Machine-learning estimates, not calculations

| compound | method | remark | work of interfacial separation [J/m2] |
|---|---|---|---|
| P6/mmm TiB2(10-12) on Pm-3m CsAu(110) | ML-r2SCAN+rVV10 | this method failed a lab check: work of separation | 1.33 |
| Fm-3m Ni(110) on Fd-3m LaRh2(100) | ML-r2SCAN+rVV10 | - | 3.27 |